Machine-learning estimates (not simulated directly):

Q: What does ML-r²SCAN give for MgThO3 [R-3]?
A: The κ_min is 1.14 W/(m·K).

Task: estimate the ML-r²SCAN result for SrNi2SnN [C2/m, monoclinic] (remark: probably metallic, and in good metals electrons carry most of the heat).
Answer: κ_min 0.786 W/(m·K)

Task: estimate the ML-r2SCAN+rVV10 result for Mn3FeTe4Se16 [P-1] (remark: probably metallic, and in good metals electrons carry most of the heat).
Answer: κ_min 0.427 W/(m·K)

Task: estimate the ML-r2SCAN+rVV10 result for Ba3SnN [P6_3/mmc, hexagonal] (remark: probably metallic, and in good metals electrons carry most of the heat).
Answer: κ_min 0.295 W/(m·K)

Q: What does ML-r2SCAN+U give for CuTaO4 [C2/m]?
A: The κ_min is 1.15 W/(m·K).

Q: What does ML-r2SCAN+rVV10 give for BaSn2P2 [R-3m]?
A: The κ_min is 0.585 W/(m·K).

Task: estimate the ML-r²SCAN result for AuLa2In5 [P6_3/mmc, hexagonal] (remark: probably metallic, and in good metals electrons carry most of the heat).
Answer: κ_min 0.449 W/(m·K)

Task: estimate the ML-r²SCAN result for Mn2Au5 [P2/m, monoclinic] (remark: probably metallic, and in good metals electrons carry most of the heat).
Answer: κ_min 0.539 W/(m·K)